Surrogate-model predictions

Si (Fd-3m), vacancy-assisted Ba on Si sites (with V_Si) carrying total charge +2, diamond-cubic | ML-estimated HSE06 | migration energy 2.35 eV
ZnS, Sn_int in the +4 charge state, zinc-blende | ML-estimated r2SCAN | hopping barrier for long-range diffusion 1.84 eV
AlN, P_N + V_N complex, q = +3, wurtzite | surrogate r2SCAN | migration enthalpy 3.51 eV
Cu2O (Pn-3m), interstitial Ge diffusion, cuprite, charge +4 | surrogate r2SCAN | migration barrier 0.93 eV
4H-SiC, S_Si with a neighbouring V_Si in the -1 charge state | ML-estimated HSE06 | migration barrier 4.71 eV
zinc-blende ZnSe, interstitial Co atom in charge state 0 | ML-r2SCAN | rate-limiting migration barrier 0.31 eV
NiSi2, Co substituting Si and migrating via a Si vacancy, fluorite-type | ML-estimated r2SCAN | energy barrier for diffusion (excluding formation) 1.73 eV
α-Al2O3, Re interstitial in the +1 charge state | surrogate HSE06 | energy barrier for diffusion (excluding formation) 3.48 eV